# ML estimates for possibly hypothetical materials (not simulated directly)

Within ML-r²SCAN, Ru3GeSi2 (Pmma) is found to have a phonon-limited resistivity at 300 K of 8 μΩ cm.
Within ML-r2SCAN+rVV10 with HSE06 band edges, Mo$_{2}$GaC(0001) deposited on MoO$_{3}$(100) (remark: this method failed a lab check) is found to have an electron barrier of 0.2 eV.
a TiSi$_{2}$/GaSb(001) Schottky junction was studied in ML-r²SCAN, where its interface energy equals 1.3 J/m².
Si-Zr-O-N glass (cation ratio Si:Zr = 61:39, N/(N+O) = 0.13) was studied in ML-r²SCAN (remark: a learned potential made the glass), where its static dielectric constant equals 10.
Within ML-r²SCAN, the (111) surface of Sr4Zn4Ge19 (I-42m) is found to have a surface energy of 0.8 J/m2.
Within ML-HSE06, a Nb-for-Th substitution in ThO(CO$_{3}$) (P-62c, no. 190) (remark: further charges may be stable) is found to have a transition level above valence band (+1/0) of 2.9 eV.
Within ML-r2SCAN with HSE06's shift, amorphous Hf66Ti25Fe9 oxide (remark: a learned potential made the glass; this method failed a lab check) is found to have a predicted Tauc gap of 4.2 eV.
the (111) Sc$_{2}$Ni$_{2}$Ge surface (C2/c, no. 15) was studied in ML-r²SCAN, where its surface energy equals 1.6 J/m2.
Within ML-r²SCAN, AuZn on AlGaAs2(001) is found to have an interface energy of 0.7 J/m².
hexagonal CdS(10-10) on Ba$_{3}$P$_{2}$O$_{8}$(01-15) was studied in ML-r2SCAN+rVV10 (remark: this method failed a lab check), where its work of separation equals 0.6 J/m².
Sc3RuC4 on Si(001), with segregated Au was studied in ML-r2SCAN with HSE06 band edges (remark: this method failed a lab check), where its electron barrier equals 0.3 eV.
The (131) surface of Sr4PdCu (Cmmm) was studied in ML-r²SCAN, where its work function equals 2.6 eV.
a film of Tl(0001) on Si$_{2}$N$_{2}$O(110) was studied in ML-r2SCAN+rVV10 with HSE06 band edges, where its electron barrier equals 4.1 eV.
Ba$_{5}$ZnCdAsPbI$_{5}$ (R3m, no. 160) was studied in ML-r2SCAN+rVV10, where its formation energy equals -1.4 eV/atom.
Within ML-HSE06, Pt$_{7}$MoN$_{16}$ (R-3, no. 148) is found to have a predicted band gap of 0.0 eV.
Within ML-HSE06, Li on Te's site in Ge3TeSe2 (P3m1) (remark: further charges may be stable) is found to have a transition level above valence band (0/-1) of 0.0 eV.
Y$_{2}$MgFeC (P4/mmm, no. 123) was studied in ML-r2SCAN, quasi-harmonic to first order, where its mean linear thermal expansion at 300 K by r2SCAN equals 9 10⁻⁶/K.
Within ML-HSE06, the (001) Na$_{3}$InBi$_{4}$S$_{9}$ surface (Pnma, no. 62) (from the bulk band edges) is found to have an ionization energy of 5.8 eV.
Within ML-r2SCAN+rVV10, PbSn$_{2}$Te$_{3}$ (Cmc2$_{1}$, no. 36) is found to have a shear modulus of 12 GPa.
Within ML-r2SCAN+rVV10, Sr$_{3}$Y$_{2}$Nb$_{2}$Se$_{10}$S (C2/c, no. 15) is found to have a hole mass of 1.0 m_e.
Within ML-r2SCAN with hybrid band edges, amorphous Si1O1.71P0.19 on GaN (remark: a learned potential made the glass; this method failed a lab check) is found to have an electron barrier of 4.1 eV.
Within ML-HSE06+SOC, In0.375Ga0.625As/MgS0.5625Te0.4375 on GaAs(001) (remark: this method failed a lab check) is found to have an electron barrier from the first layer into the second of 0.8 eV.
the (100) HfSn$_{2}$O$_{4}$ surface (P4$_{2}$/mbc, no. 135) (from the bulk band edges) was studied in ML-HSE06, where its ionization energy equals 5.1 eV.
Within ML-r2SCAN with HSE06's shift, amorphous Sn64Si21W10Ga5 oxide (remark: a learned potential made the glass; this method failed a lab check) is found to have a predicted Tauc gap of 3.3 eV.